Calculated results with some random noise added

## α-quartz germanium(IV) oxide in P3_121, V_O–F_O pair
approximate HSE06 results
binding energy (positive if they attract) (between neutral defects): 1.31 eV

## 4H-carborundum in P6_3mc, point defect Ga_Si
approximate HSE06 results
transition level below conduction band (0/-1): 2.95 eV

## monoclinic zirconium(IV) oxide, V_Zr-mediated Al_Zr diffusion, net charge -5
approximate r2SCAN results
remark: The guest and the vacancy have formal charges of one sign, so they may repel, and be kept together only by the definition
migration barrier (along [0 0 1]): 2.04 eV

## monoclinic gallium sesquioxide, Sn_Ga–Fe_Ga pair
approximate HSE06 results
transition level below conduction band (+1/0): 0.86 eV

## elemental silicon (Si), Au_i diffusion, singly positive
approximate HSE06 results
migration barrier (in all three dimensions): 0.14 eV

## wurtzite AlN in P63mc, C on N's site next to Ge on Al's site
approximate HSE06 results
binding energy (positive if they attract) (C_N(-1) + Ge_Al(+1) → C_N–Ge_Al(0)): 1.44 eV

## bixbyite diindium trioxide, V_In–Sn_In pair
approximate HSE06 results
remark: the host may rearrange around Sn_In–v_In(+2); v_In(+2) can rearrange into a lower defect; the host may rearrange around v_In(+2)
binding energy (positive if they attract) (Fermi level at the host's own trapped hole's level): 0.01 eV

## ordered Hf0.5Zr0.5O2 in Pc, W_Hf–La_Zr pair, ordered mixed crystal
approximate HSE06 results
transition level above valence band (0/-1): 4.29 eV

## HfO2 in Pca21, Sr on Hf's site next to Y on Hf's site
approximate HSE06 results
transition level above valence band (0/-1): 0.98 eV

## θ-aluminum(III) oxide, Ga_i diffusion, singly positive
approximate HSE06 results
migration barrier (along [0 1 0]): 0.42 eV

## anatase titanium(IV) oxide, V_O-mediated N_O diffusion, singly positive
approximate HSE06 results
remark: The lowest form's or the saddle's largest moves, in the smaller cell and then in HSE06, add up to over 0.8 Å, so HSE06's value is less sure
migration barrier (along [0 1 0]): 2.01 eV

## CdTe in F-43m, Al migration by the vacancy mechanism, zinc-blende, on Cd's site, paired with a vacancy of Cd, charge -1
approximate r2SCAN results
migration barrier (in all three dimensions): 1.76 eV